- Bi2YO4Br (space group #31): ML-hybrid DFT (HSE06) estimated E_gap 2.71 eV
- Mg4As2O(001) (space group #51): ML-r2SCAN+rVV10 γ_surf 0.78 J/m^2
- Ti3Mn2Ge3 (space group #193): ML-DFT (r2SCAN) plasma frequency ωp 2.10 eV
- Ti2RhPd5 (space group #55): ML-DFT (r2SCAN) intrinsic resistivity at 300 K 20.3 μΩ cm
- R3c BiAlO3(11-20) on F-43m SiGe(110): ML-r2SCAN+rVV10 (remark: this method failed a lab check) separation work 2.41 J/m^2
- Mg3S4 (space group #164), chlorine-for-sulfur substitution: ML-hybrid DFT (HSE06) (remark: further charges may be stable) (0/1+) level relative to the valence band maximum 2.18 eV
- LiZn2GaSe4 (space group #121), vacancy-mediated lithium self-diffusion, ion charge: 1, path: the easiest: ML-r2SCAN on a learned potential's paths migration energy ΔEm 0.99 eV
- amorphous Zr43Al28Si15La14 oxynitride with 11% N: ML-r2SCAN+rVV10 (remark: a learned potential made the glass) modulus of elasticity in tension 120 GPa
- Be(0001) on MoN(10−10) (δ-MoN structure): ML-r2SCAN+rVV10 (remark: this method failed a lab check) ideal work of separation (W_sep) 2.56 J/m^2
- Mg3La on Si(111): ML-DFT (r2SCAN) areal energy density of the interface -0.03 J/m^2
- CuTe2I in bilayer form: ML-r2SCAN+rVV10 (remark: this method failed a lab check) interfacial work of separation 0.301 J/m^2
- MgS0.1875Te0.8125/CdS0.125Se0.25Te0.625 on CdS(001): ML-HSE06+SOC (remark: this method failed a lab check) valence band offset (MgS0.1875Te0.8125 relative to CdS0.125Se0.25Te0.625) -0.45 eV